Predictions of a model fitted to DFT for materials that may not exist

With ML-r2SCAN+rVV10, we obtain for TlSb4O6I (P6/mmm) a predicted bandgap of 2.57 eV.
With an ML model of a dielectric-dependent hybrid+SOC, we obtain for the β-(Al0.75In0.25)2O3/β-Al0.25In0.25Ga1.5O3 heterojunction, (010) orientation, at the in-plane lattice constant of β-Al0.75In0.25GaO3 (remark: this method failed a lab check) a conduction band discontinuity ΔEc (positive if higher in β-Al0.25In0.25Ga1.5O3) of -0.82 eV.
With ML-HSE06 on a learned potential's paths, we obtain for interstitial Ga (Ga_i) diffusion in ordered GaAs0.875P0.125 (F-43m) (ion charge: 3, path: the easiest) a barrier height for migration of 0.88 eV.
Calculations on TlAgUSe3 (Cmcm) with ML-r2SCAN+rVV10 yield a modulus of elasticity in shear of 18.0 GPa.
With ML-r2SCAN+U, we obtain for MgNiO2 (110) (Cmcm) a surface energy of 1.58 J m⁻².
Calculations on Ti3NbAl2Fe3Rh3 (P3m1) with ML-r2SCAN yield a plasma energy of 1.54 eV.
Calculations on the v_Rh^0 defect in Sc3RhN (Cmcm) (Rh-rich limit) with ML-r2SCAN yield a formation energy of 2.44 eV.
With ML-r2SCAN+rVV10 with HSE06 band edges, we obtain for Mg(0001) on CaZrO3(001) (orthorhombic perovskite structure) a barrier height ΦBn of 0.90 eV.